intermetallic Mg14NiBi (space group #187) by ML-DFT (r2SCAN) → hyperbolic spectral bandwidth Δ(ħω) 0.000 eV
GeP2Se6 (space group #146) by ML-r2SCAN+rVV10 and r2SCAN → highest thickness coupling coefficient k_t² 0.32 %
Ca2Rh3ZnSb4 (space group P-4m2) by ML-DFT (r2SCAN) → E_coh with spin-orbit coupling 3.80 eV per atom
RbHoP4O12 (space group P21/c) by ML-DFT (r2SCAN) → effective electron mass in the c direction 0.52 m_0
Na3Pr6Y2Nb3O21(010) slab (space group #14) by ML-DFT (r2SCAN) → height of occupied surface states above the valence-band maximum (VBM) 0.490 eV
Na2ScYSi4O12 (space group C2) by ML-r2SCAN shifted to the HSE06 gap → Vd 64
Ca4Sb2O (space group #139) by ML-r2SCAN+rVV10 → estimated volume deformation potential of the minimum direct band gap 1.43 eV
YPd14Bi (space group P4/mmm) by ML-DFT (r2SCAN) → estimated band gap with SOC 0.00 eV
Ba3AlN3 (barium aluminum nitride) (space group #14) by ML-r2SCAN shifted to the HSE06 gap → index of refraction along c at a wavelength of 589 nm 2.80
Na3AlB4O9 (space group I4/mmm) by ML-DFT (r2SCAN) → electronic polarizability 14.2 Å³ per formula unit
Im-3m Li(110) on Pnma LaGaO3(001) by ML-r2SCAN+rVV10 → shortest nearest-neighbor distance across the interface 1.86 Å
MgTa2VN4 (magnesium tantalum vanadium nitride) (space group #164) by ML-DFT (r2SCAN) → CIE L* 72.5